Surrogate-model predictions

At the ML-predicted DFT (r2SCAN) level, In migration by the vacancy mechanism in SiC (P63mc) (4H, on C's site, paired with a vacancy of C, charge -2) shows a migration barrier of 4.73 eV.
At the ML-hybrid DFT (HSE06) level, Y on Si's site next to interstitial Na in alpha-quartz SiO2 (P3221) (remark: shallow levels aren't counted) shows a trap level Et − Ev (0/2-) of 7.38 eV.
At the estimated hybrid DFT (HSE06) level, La on Hf's site next to interstitial O in HfZrO4 (Pc) (an ordered alloy) (remark: shallow levels aren't counted) shows a trap level Et − Ev (-/3-) of 2.37 eV.
At the ML-predicted hybrid DFT (HSE06) level, Be on Al's site next to Zr on Al's site in α-Al2O3 (R-3c) shows a binding energy Eb (energy cost of separating the pair) for (Be_Al–Zr_Al)²⁺ formed from Be_Al⁺ + Zr_Al⁺ of 0.06 eV.
At the estimated hybrid DFT (HSE06) level, the As–Cr complex (As_O–Crᵢ) in monoclinic hafnium(IV) oxide shows a binding energy Eb (energy cost of separating the pair) for (As_O–Crᵢ)²⁺ formed from As_O⁰ + Crᵢ²⁺ of 1.53 eV.
According to surrogate hybrid DFT (HSE06), the Nb–Ti complex (Nb_Ga–Ti_Ga) in beta-gallium sesquioxide (No. 12) (remark: shallow levels aren't counted) has a trap level Et − Ev (3+/2+) of 2.48 eV.
At the ML-estimated hybrid DFT (HSE06) level, the P–F complex (P_O–Fᵢ) in monoclinic zirconium(IV) oxide (No. 14) shows a binding energy Eb (energy cost of separating the pair) for (P_O–Fᵢ)⁵⁺ formed from P_O⁵⁺ + Fᵢ⁰ of 2.11 eV.